| Compound | Symmetry | Functional | Remark | ω_max(Γ) [cm-1] |
|---|---|---|---|---|
| ordered HfMg0.4Zn0.6O3 | No. 4 | ML-DFT-r2SCAN | without LO-TO splitting | 739 |
| LaNiO3 | No. 74 | ML-r²SCAN+U | without LO-TO splitting | 588 |
| ordered Mn4Si2.25Ge0.75 | No. 36 | ML-DFT-r2SCAN | without LO-TO splitting | 442 |
| LaCl2·2H2O | No. 15 | ML-r²SCAN+rVV10 | without LO-TO splitting | 3775 |
| Rh3Ag | No. 62 | ML-DFT-r2SCAN | without LO-TO splitting | 247 |
| BaTiSiO5 | No. 15 | ML-DFT-r2SCAN | without LO-TO splitting | 968 |
| Lu6Hf3Mg3As8P4 | C2/m | ML-DFT-r2SCAN | without LO-TO splitting | 339 |
| Ca2Bi2O2Se3 | C2/m | ML-DFT-r2SCAN | without LO-TO splitting | 559 |
| ordered Zn0.25Cd0.25Hg0.5S | No. 26 | ML-r²SCAN+rVV10 | without LO-TO splitting | 317 |
| Ba2PbHf2O7 | No. 139 | ML-DFT-r2SCAN | without LO-TO splitting | 713 |
| Na3LiW4Mo2Se8 | P-1 | ML-r²SCAN+rVV10 | without LO-TO splitting | 327 |
| Ba3SbP | No. 221 | ML-r²SCAN+rVV10 | without LO-TO splitting | 182 |
| La3BeTaO7 | P63 | ML-r²SCAN+U | without LO-TO splitting | 813 |
| ScTi2Te4 | No. 12 | ML-r²SCAN+rVV10 | without LO-TO splitting | 255 |
| LaSc12Zn9AuO30 | No. 166 | ML-PBE0 | without LO-TO splitting | 677 |
| CuMnIO6 | No. 102 | ML-r²SCAN+U | without LO-TO splitting | 716 |